{"formula": "K2C12H12", "sg": "Fm-3, no. 202", "case": "absolute temperature 300 K", "xc": "ML-r2SCAN", "lattice thermal conductivity κl in the absence of isotopic disorder [W/m·K]": 1.14}
{"formula": "RhTe4", "sg": "C2/m", "xc": "ML-r²SCAN+rVV10", "formation energy [eV per atom]": -0.21}
{"formula": "lithium antimony hexafluoride (LiSbF6)", "sg": "R-3, no. 148", "case": "(01-12) face", "xc": "ML-r2SCAN", "surface formation energy [J m-2]": 0.21}
{"formula": "Sc4TaPd3", "sg": "I4/mcm, no. 140", "xc": "ML-PBEsol", "formation energy [eV per atom]": -0.54}